Estimates from a network trained on simulations for materials that may not exist (not calculations):

[ML-r2SCAN] YCo2GeP (I4mm): energy of formation = -0.8 eV per atom
[ML-r2SCAN+rVV10] orthorhombic SbTeO4Br (Pnma, orthorhombic): energy of formation = -1.1 eV per atom
[ML-r2SCAN] cubic zinc cobalt telluride (ZnCo2Te4) (Fd-3m, cubic): energy of formation = -0.2 eV per atom
[ML-r2SCAN+rVV10] tetragonal cesium potassium calcium bromide (Cs2KCa2Br7) (I4/mmm, tetragonal): energy of formation = -2.2 eV per atom
[ML-r2SCAN] monoclinic aluminum tin oxide (Al2SnO4) (Cm, monoclinic): energy of formation = -2.7 eV per atom
[ML-r2SCAN] Zr3IrNb2 (P4/mmm): energy of formation = -0.3 eV per atom
[ML-r2SCAN+rVV10] monoclinic cesium sodium indium oxide (Cs2NaInO4) (P2/c, monoclinic): energy of formation = -1.4 eV per atom
[ML-r2SCAN] rhombohedral Zr2ZnAl3 intermetallic (R-3m, rhombohedral): energy of formation = -0.6 eV per atom
[ML-r2SCAN] tetragonal Zr12TiAl3 intermetallic (P4/mmm, tetragonal): energy of formation = -0.2 eV per atom
[ML-r2SCAN] ZnP2O5 (P-6m2): energy of formation = -1.9 eV per atom
[ML-r2SCAN] cubic YScAuAl intermetallic (F-43m, cubic): energy of formation = -0.6 eV per atom
[ML-r2SCAN+rVV10] orthorhombic TlLiTeSe3 (Cmcm, orthorhombic): energy of formation = -0.4 eV per atom
[ML-r2SCAN] monoclinic CoNi8Pd2 intermetallic (C2/m, monoclinic): energy of formation = 0.0 eV per atom
[ML-r2SCAN] orthorhombic Sc7AsIr8Pd8 (Imma, orthorhombic): energy of formation = -0.8 eV per atom
[ML-r2SCAN] tetragonal scandium chromium boride (Sc2Cr5B4) (I4_1/acd, tetragonal): energy of formation = -0.3 eV per atom
[ML-r2SCAN+rVV10] monoclinic ZrHfScLiS6 (C2, monoclinic): energy of formation = -1.9 eV per atom
[ML-r2SCAN+rVV10] monoclinic Ag7VRb7Se2S7 (C2/c, monoclinic): energy of formation = -0.9 eV per atom
[ML-r2SCAN] tetragonal Co4RuAl5 intermetallic (P4/mmm, tetragonal): energy of formation = -0.6 eV per atom
[ML-r2SCAN] orthorhombic molybdenum cobalt germanide (MoCoGe) (Pnma, orthorhombic): energy of formation = -0.1 eV per atom
[ML-r2SCAN] rhombohedral SbSe2 (R-3m, rhombohedral): energy of formation = -0.2 eV per atom
[ML-r2SCAN] hexagonal tungsten rhenium carbide (WRe2C) (P6_3/mmc, hexagonal): energy of formation = 0.1 eV per atom
[ML-r2SCAN] monoclinic CdMgDy3Cs3S8 (Cm, monoclinic): energy of formation = -1.9 eV per atom
[ML-r2SCAN] TiSi2Ni11MoRh6 (P4/mmm): energy of formation = -0.3 eV per atom
[ML-r2SCAN] Ca3Mg4ScP4Pd4 (P4/nmm): energy of formation = -1.0 eV per atom